Estimated by a model fitted to DFT

Compound; Space group; Case; Functional; Remark; Result
zinc-blende GaP; F-43m; F on P's site next to In on Ga's site; ML-estimated HSE; shallow levels aren't counted; (+2/+1) level's depth below the conduction band minimum 1.42 eV
monoclinic O2Zr; -; Li–La defect pair (Li_Zr–La_Zr); estimated HSE; shallow levels aren't counted; (0/-1) level's depth below the conduction band minimum 4.08 eV
diamond cubic Si; Fd-3m; interstitial Cu next to interstitial Mn; surrogate HSE; shallow levels aren't counted; (+2/+1) level's depth below the conduction band minimum 0.62 eV
3C-CSi; -; Sr–N defect pair (Sr_C–N_C); ML-predicted HSE; shallow levels aren't counted; (+2/+1) level's depth below the conduction band minimum 1.64 eV